GaPOSe$_{3}$ in P1 was studied in ML-hybrid DFT (HSE06), where its estimated band-gap energy equals 2.91 eV.
ZnHf$_{2}$O$_{4}$ in I4$_{1}$/a was studied in ML-hybrid DFT (HSE06), where its ε$_{∞}$ equals 6.18.
MgBr$_{2}$ in R$\bar{3}$m (evaluated at temperature T = 300 K) was studied in ML-r²SCAN+U+rVV10, where its monoisotopic lattice thermal conductivity equals 5.0 W m⁻¹ K⁻¹.
Within ML-DFT (r2SCAN), an α-FeSi$_{2}$/Ga$_{2}$AsSb(110) Schottky contact is found to have an interfacial energy of 1.64 J/m2.